Estimated by a model fitted to DFT

When the N interstitial paired with Be substituting for Si at nearest-neighbour distance in 4H-SiC [P63mc] is calculated with ML-estimated HSE06 (remark: shallow levels aren't counted), the location of ε(+1/0) above the valence band edge is 0.78 eV.
We ran surrogate HSE06 on substitutional Mg on the Hf sublattice beside Cu replacing a Hf atom in monoclinic HfO2 and found that its E_B (neutral) is 1.1 eV.
When one Mo atom in place of a host Al atom immediately neighbouring one Si atom in place of a host O atom in theta-Al2O3 is calculated with surrogate HSE06, the pair binding energy at total charge +4 is -0.24 eV.
When one N atom in an interstitial position next to substitutional Cd on the Ga site in hexagonal GaN is calculated with ML-estimated HSE06 (remark: shallow levels aren't counted), the distance of the 0/-1 level below the conduction band is 0.54 eV.